Estimated by a model fitted to DFT

surrogate r2SCAN+rVV10 predicts that P4/mmm TaRu(101) on top of Fd3̄m La₂Hf₂O₇(110) (remark: this method failed a lab check: work of separation) has an interfacial work of separation of 1.35 J m⁻². surrogate r2SCAN+rVV10 predicts that Cmc2₁ Bi₂SiO₅(100) on top of C2/c BiO₂(100) has an interfacial work of separation of 1.07 J m⁻². surrogate r2SCAN+rVV10 gives Pm3̄m MgPd(110) on top of R3̄m RbErS₂(0001) (remark: this method failed a lab check: work of separation) an interfacial work of separation of 0.29 J m⁻². surrogate r2SCAN+rVV10 gives P4₂/nmc HfO₂(100) on top of Cmc2₁ Y₃GaO₆(110) an interfacial work of separation of 2.12 J m⁻². surrogate r2SCAN+rVV10 predicts that P42/mbc SeO2(100) on P63/mmc MnTe(10-12) has an interfacial work of separation of 0.75 J m⁻². surrogate r2SCAN+rVV10 predicts that Fddd TiGe₂(010) on top of Fd3̄m Si(111) (remark: this method failed a lab check: work of separation) has an interfacial work of separation of 2.07 J m⁻². surrogate r2SCAN+rVV10 gives P6₃/mmc Hf(101̄1) on top of P4/mmm PdHg(101) an interfacial work of separation of 3.33 J m⁻². surrogate r2SCAN+rVV10 predicts that Fm3̄m SrCl₂(111) on top of Pm3̄m CsPbBr₃(100) has an interfacial work of separation of 0.3 J m⁻².